Au2 K1 La1 Sb2 (#164)
functional: ML-r2SCAN
unscreened plasma frequency: 1.02 eV

F6 K1 Sb1 (#110)
functional: ML-HSE06
electronic contribution to the dielectric constant: 1.86

Ag2 Ca2 Cd1 O9 Te2 (#12)
functional: ML-r2SCAN
CBM effective mass: 0.62 m₀

TaMoN in contact with GaP (100)
functional: ML-r²SCAN with HSE06 band edges
remark: this method failed a lab check
Schottky barrier to the conduction band: 1.13 eV

Ti (#194), isolated Mg solute atom
functional: ML-r2SCAN
solution energy relative to the elemental solute: 0.65 eV

I3 In1(101̄7) surface (#148), from the bulk band edges
functional: ML-HSE06
E_vac − E_VBM: 6.94 eV

Au14 La1 Mg12 Sr4 Zn4 (#2)
functional: ML-r2SCAN
unscreened plasma frequency: 3.60 eV

Mn1 P3 Rb3 (#14), H in an interstitial position
functional: an ML model of the study of a defect (r²SCAN, against HSE06's band edges)
remark: further charges may be stable
energy of formation of the defect with the Fermi energy at the gap centre, in the growth limit that favours it: 0.97 eV

Ga1 N8 Ta1 Ti4 (#1)
functional: ML-r2SCAN
predicted band gap: 0.76 eV

In₀.₅₆₂₅Ga₀.₄₃₇₅As/Al₀.₇₅Ga₀.₂₅As₀.₆₂₅Sb₀.₃₇₅ heterojunction (substrate: In₀.₀₆₂₅Al₀.₉₃₇₅As(110))
functional: ML-HSE06 + SOC
remark: this method failed a lab check
valence band offset (first layer relative to the second layer): 0.02 eV

Ba4 F23 La3 Tl3 (#123)
functional: ML-r2SCAN
effective mass (holes): 6.3 m₀

hexagonal NbN (101̄0) grown on TbHg (100)
functional: ML-r²SCAN+rVV10
remark: this method failed a lab check
work of interfacial separation: 3.31 J m-2

Be4 Li2 N2 Si1(101) surface (#139)
functional: ML-r2SCAN
E_vac − E_VBM: 3.00 eV

TiRu (110)/Li₂O (111) interface
functional: ML-r²SCAN+rVV10 with HSE06 band edges
remark: this method failed a lab check
Schottky barrier to the conduction band: 3.78 eV

a-Si₀.₆₃Sc₀.₂₅Ti₀.₁₂O₁.₈₇₅
functional: an ML model of a learned potential
mass density: 2.62 g/cm³

crystalline ZrC/a-SiO₂ stack
functional: ML-r2SCAN
remark: a learned potential made the glass; this method failed a lab check
EWF: 4.08 eV

InP/In₀.₁₈₇₅Ga₀.₈₁₂₅Sb heterojunction (substrate: InP(110))
functional: ML-HSE06 + SOC
remark: this method failed a lab check
conduction band offset (second layer relative to the first layer): 0.29 eV

HfO₂ (010) [Pbca]/Ge₂As₂Te₅ (0001) heterointerface
functional: ML-r²SCAN+rVV10 with HSE06 band edges
valence band offset (film relative to the substrate): -3.37 eV

L12 VPd₃, Pd–V antisite pair, charge: 0
functional: ML-r2SCAN
close anti-site pair energy: 0.29 eV

Ba3 Bi1 In1 Pd10 Zr2 (#13)
functional: ML-r2SCAN
shear modulus G: 23.6 GPa

BiScTe3 (R3m), Mg on Sc's site
functional: ML-r²SCAN+rVV10 with HSE06 band edges
remark: further charges may be stable
charge-state transition level (-/0) referenced to the VBM: 0.00 eV

Rh4TlAs2 (Pmm2)
functional: ML-r2SCAN
predicted band gap: 0.00 eV

Sc4HfP5 (Immm), (112) surface
functional: ML-r2SCAN
electron work function: 4.00 eV

Cu2CoScO5 (C2/c)
functional: ML-r²SCAN+U
predicted band gap: 0.81 eV